1. monoclinic Sr2Ca2MnFe3O12 (Pm), neutral O vacancy defect, under oxygen-rich conditions: ML-r2SCAN+U ΔE_f 0.43 eV
2. rhombohedral Sr (R-3m), isolated Ru solute atom: ML-r2SCAN+rVV10 heat of solution ΔH_sol from the pure element 1.31 eV
3. tetragonal ordered Mg0.5Zn0.5Se (P-4m2), migration of the Se interstitial, path: the easiest: ML-r2SCAN+rVV10 on a learned potential's paths diffusion barrier 0.36 eV
4. Zr2Pt7Mg (Amm2), (001) surface: ML-DFT-r2SCAN r2SCAN-calculated hydrogen adsorption energy ΔE_H -0.63 eV
5. triclinic Sr5Ti2N6 (P-1), neutral N vacancy defect, under nitrogen-rich conditions: ML-DFT-r2SCAN ΔE_f 3.38 eV
6. CuPd(110) on CaZrO3(001) (orthorhombic perovskite structure): ML-r2SCAN+rVV10 with HSE06 band edges Schottky barrier Φ_n 2.34 eV
7. amorphous Ga5Si3Sb77Se15: an ML model of a learned potential ρ 5.70 g/cm3
8. amorphous Hf54Mo27Ta19 oxide: ML-r2SCAN+rVV10 (remark: a learned potential made the glass) modulus of elasticity in tension 97 GPa
9. orthorhombic SrPdZn (Pnma): ML-DFT-r2SCAN intrinsic resistivity at 300 K 15.2 μΩ cm
10. orthorhombic Sc6Ni2Ge (Immm), (105) face: ML-DFT-r2SCAN work function 3.50 eV
11. trigonal Y5CuAl4 (P321): ML-DFT-r2SCAN rigidity modulus 36.2 GPa
12. amorphous indium magnesium oxide (In0.89Mg0.11O1.445): ML-r2SCAN+rVV10 (remark: a learned potential made the glass) modulus of elasticity in tension 111 GPa
13. orthorhombic Sc8Ti6Ga7CuTc2 (Cmcm): ML-DFT-r2SCAN estimated electronic band gap 0.00 eV
14. triclinic BaCaAl4O8 (P1): ML-DFT-r2SCAN rigidity modulus 48.8 GPa
15. chalcopyrite CuAlTe2, Ta on the Cu site, in the growth limit that most favours this defect: ML-r2SCAN+rVV10 with HSE06 band edges (remark: further charges may be stable) defect formation enthalpy with the Fermi energy at midgap 3.55 eV
16. amorphous Sn76In13Ge6Mg5 oxide: ML-DFT-r2SCAN (remark: a learned potential made the glass) static relative permittivity 14.4
17. Ba5Hf2As6 (C2/c): ML-DFT-r2SCAN isotopically pure average lattice thermal conductivity at room temperature (r2SCAN, BTE) 0.92 W/(m·K)
18. monoclinic Cu2HgSiTe3Se (Cm), Mg on the Cu site: ML-DFT-HSE06 (remark: further charges may be stable) (0/+1) thermodynamic transition level above the valence band edge 0.70 eV
19. amorphous Se74Ti26 oxide: ML-DFT-r2SCAN (remark: a learned potential made the glass) E_form -1.80 eV atom⁻¹
20. monoclinic Sc2GaSi (P21/m): ML-DFT-r2SCAN ΔH_f -0.79 eV atom⁻¹
21. Pa-3 ZnSe2(110) on P42/mnm SnO2(101), fit 2: ML-r2SCAN+rVV10 with HSE06 band edges VBM of ZnSe2 relative to SnO2 2.60 eV
22. rhombohedral Cd4BeTe5 (R3m), I on the Te site: ML-DFT-HSE06 (remark: further charges may be stable) (0/+1) thermodynamic transition level above the valence band edge 1.76 eV
23. amorphous Co82B15Zr3: ML-DFT-r2SCAN (remark: a learned potential made the glass) E_form 0.03 eV atom⁻¹
24. monoclinic RbBSe3 (P21/c), H in an interstitial position: ML-r2SCAN+rVV10 with HSE06 band edges (remark: further charges may be stable) (-1/0) thermodynamic transition level above the valence band edge 0.86 eV
25. β-AlGaO3/β-AlxIn1−xGaO3 (x = 0.75) heterojunction, coherently strained to (001)-oriented β-Al0.75In0.5Ga0.75O3: an ML model of a dielectric-dependent hybrid with spin–orbit coupling (remark: this method failed a lab check) VBM of β-AlGaO3 relative to β-Al0.75In0.25GaO3 -0.04 eV
26. monoclinic NaLaNiBiO6 (P21/m), (010) face, from the bulk band edges: ML-r2SCAN+U ionisation energy 6.03 eV
27. tetragonal Hf3RuCu2 (P4/mmm), Ru_Cu + Cu_Ru antisite pair, charge: 0: ML-DFT-r2SCAN antisite pair formation energy (nearby sites) 0.27 eV
28. monoclinic SrYO2(O2) (Cm): ML-DFT-HSE06 high-frequency dielectric constant 3.25
29. monoclinic Mg2Pd3O8 (C2/m), O vacancy diffusion, ion charge: -2, path: the easiest: ML-HSE06 on a learned potential's paths diffusion barrier 1.35 eV
30. tetragonal CaPbTe2 (P4/nmm), (001) face, from the bulk band edges: ML-DFT-HSE06 ionisation energy 4.94 eV
31. orthorhombic Mg3ZnNb4F16 (Cmmm): ML-r2SCAN+U estimated electronic band gap 1.73 eV
32. monoclinic Si12SBr2N4O19 (C2), (13-1) face, from the bulk band edges: ML-DFT-r2SCAN ionisation energy 6.99 eV